ML-r2SCAN+rVV10 with HSE06 band edges gives P63mc GaN(10-10) on C2/m MgV2O6(001) a VBM of GaN relative to MgV<sub>2</sub>O<sub>6</sub> of 1.9 eV. ML-DFT-r2SCAN gives the TiPN<sub>3</sub>(110) surface in #15 (from the bulk band edges) a valence band maximum below the vacuum level of 6.4 eV. ML-r2SCAN+rVV10 predicts that the CaAl<sub>2</sub>Se<sub>4</sub>(0001) surface in #166 has a valence band maximum below the vacuum level of 5.2 eV. ML-DFT-r2SCAN predicts that SrRh<sub>3</sub>Sn<sub>2</sub> in #191 has a predicted band gap of 0.0 eV. ML-r2SCAN+rVV10 gives amorphous Al53Si47 oxynitride with 54% N (remark: a learned potential made the glass) a material density of 3.0 g/cm3. ML-DFT-r2SCAN predicts that Ru in contact with CdSe(10-10) has an interfacial energy of 1.6 J m-2. ML-r2SCAN with hybrid band edges predicts that a monolayer MoS<sub>2</sub> channel with an amorphous Ta<sub>0.6</sub>La<sub>0.4</sub>O<sub>2.1</sub> dielectric (remark: a learned potential made the glass; this method failed a lab check) has a ΔE<sub>c</sub> (barrier for electrons) of 2.4 eV. ML-DFT-r2SCAN predicts that the (101) surface of Ba2GaTaO6 in I4/m (from the bulk band edges) has a valence band maximum below the vacuum level of 4.9 eV. ML-r2SCAN+rVV10 predicts that Sb(0001) on top of rock salt-type TaC(001) (remark: this method failed a lab check) has an interfacial work of separation of 0.7 J m-2. ML-DFT-r2SCAN predicts that Ba<sub>3</sub>Co<sub>2</sub>O<sub>8</sub> in #166 (temperature: 300) has an isotopically pure average lattice thermal conductivity at 300 K (r2SCAN, BTE) of 1.2 W/m·K. ML-DFT-HSE06 predicts that Cs6MnY2Te in R-3m has a predicted band gap of 0.0 eV. ML-DFT-r2SCAN predicts that PdZn in contact with 6H-SiC(0001) has an interfacial energy of 1.7 J m-2. ML-r2SCAN, quasi-harmonic to first order gives Ta<sub>3</sub>PtGa<sub>2</sub>C in #227 a mean linear thermal expansion coefficient at 300 K from r2SCAN of 7 ×10⁻⁶ K⁻¹. ML-r2SCAN+rVV10 predicts that the LiTaO<sub>3</sub>(11-20)/Li(110) interface (remark: this method failed a lab check) has an interfacial work of separation of 1.9 J m-2. ML-r2SCAN+rVV10 predicts that the SrGd<sub>2</sub>O<sub>4</sub>(100)/tetragonal ZrO<sub>2</sub>(101) interface, lattice match 2 (remark: this method failed a lab check) has an interfacial work of separation of 1.1 J m-2. ML-DFT-r2SCAN gives Sc<sub>2</sub>GeO<sub>5</sub> in #14 an ion-clamped dielectric constant of 3.9.